crystal, space group, functional, cohesive energy (E_coh) [eV/atom]
Cs5Co9CuAs10, I-4, ML-r²SCAN, 3.5